formula  symmetry  system  functional  remark  result
TaVO5  P21/c  v_V, growth conditions most conducive to defect formation  ML-r2SCAN with HSE06 band edges  further charges may be stable  formation energy (EF = Eg/2) 5.70 eV
Mg2SiS4  Pnma  C on S's site, in the growth that favours it most  ML-r2SCAN with HSE06 band edges  further charges may be stable  formation energy (EF = Eg/2) 3.85 eV
La3Cu3Bi4  I-43d  H_i  an ML model of the study of a defect (r2SCAN+rVV10, against HSE06's band edges)  further charges may be stable  defect formation energy E_f (EF at midgap, most favorable chemical potentials) 1.35 eV
Sr2Si  Pnma  Ba on Sr's site, in the growth that favours it most  ML-r2SCAN with HSE06 band edges  further charges may be stable  formation energy (EF = Eg/2) 0.15 eV
Al2Se3  Cc  Al on Se's site, in the growth that favours it most  ML-r2SCAN with HSE06 band edges  further charges may be stable  formation energy (EF = Eg/2) 2.96 eV
BaGeO3  C2/c  Ge_i, growth conditions most conducive to defect formation  ML-r2SCAN with HSE06 band edges  further charges may be stable  formation energy (EF = Eg/2) 1.29 eV
Cu2In2Te3S  C2  F_S, growth conditions most conducive to defect formation  ML-r2SCAN with HSE06 band edges  further charges may be stable  formation energy (EF = Eg/2) 1.42 eV
Mg5HgS6  C2/m  Hg vacancy, in the growth that favours it most  ML-r2SCAN with HSE06 band edges  further charges may be stable  formation energy (EF = Eg/2) 0.52 eV
GaAlN2  Pmc21  Si_Al, growth conditions most conducive to defect formation  ML-r2SCAN with HSE06 band edges  further charges may be stable  formation energy (EF = Eg/2) -0.41 eV
SrGa2As2  P2/m  Te_As, growth conditions most conducive to defect formation  ML-r2SCAN with HSE06 band edges  further charges may be stable  formation energy (EF = Eg/2) 1.58 eV
Sn3SiSr8  I-42m  Ce_Sr, growth conditions most conducive to defect formation  ML-r2SCAN with HSE06 band edges  further charges may be stable  formation energy (EF = Eg/2) 0.14 eV
ZnSnP14  Pnma  C on P's site, in the growth that favours it most  ML-r2SCAN with HSE06 band edges  further charges may be stable  formation energy (EF = Eg/2) 1.78 eV
Ba(OH)I  Pnma  La on Ba's site, in the growth that favours it most  ML-r2SCAN+rVV10 with HSE06 band edges  further charges may be stable  formation energy (EF = Eg/2) 0.81 eV
AcH2I  P-3m1  P_I  an ML model of the study of a defect (r2SCAN+rVV10, against HSE06's band edges, with one trapped carrier's self-interaction removed)  further charges may be stable  defect formation energy E_f (EF at midgap, most favorable chemical potentials) 3.81 eV
SbAsO4  P21/m  Sn_Sb, growth conditions most conducive to defect formation  ML-r2SCAN+rVV10 with HSE06 band edges  further charges may be stable  formation energy (EF = Eg/2) 1.27 eV
Cd4Te3Se  Pmm2  Ge_Se  an ML model of the study of a defect (r2SCAN+rVV10, against HSE06's band edges, with one trapped carrier's self-interaction removed)  further charges may be stable  defect formation energy E_f (EF at midgap, most favorable chemical potentials) 1.89 eV
Ca4SnSiO4  Pmn21  Zn_Sn, growth conditions most conducive to defect formation  ML-r2SCAN with HSE06 band edges  further charges may be stable  formation energy (EF = Eg/2) 1.02 eV
Lu3AlO6  R-3  H_i  an ML model of the study of a defect (r2SCAN, against HSE06's band edges)  further charges may be stable  defect formation energy E_f (EF at midgap, most favorable chemical potentials) 1.44 eV
NaCuBeSnS4  I-4  Mg_Cu  an ML model of the study of a defect (r2SCAN, against HSE06's band edges)  further charges may be stable  defect formation energy E_f (EF at midgap, most favorable chemical potentials) 0.67 eV
PtS  P42/m  Tm_Pt, growth conditions most conducive to defect formation  ML-r2SCAN with HSE06 band edges  further charges may be stable  formation energy (EF = Eg/2) 0.90 eV
Sr3Ga2O6  I4/mmm  H_i  an ML model of the study of a defect (r2SCAN, against HSE06's band edges, with one trapped carrier's self-interaction removed)  further charges may be stable  defect formation energy E_f (EF at midgap, most favorable chemical potentials) 0.47 eV
Sr2CaWO6  P21/c  Ta on W's site, in the growth that favours it most  ML-r2SCAN with HSE06 band edges  further charges may be stable  formation energy (EF = Eg/2) -0.01 eV
HgTe  P3221  K_i  an ML model of the study of a defect (r2SCAN, against HSE06's band edges)  further charges may be stable  defect formation energy E_f (EF at midgap, most favorable chemical potentials) 1.38 eV
AgYS2  R-3m  Y_S, growth conditions most conducive to defect formation  ML-r2SCAN with HSE06 band edges  further charges may be stable  formation energy (EF = Eg/2) 5.45 eV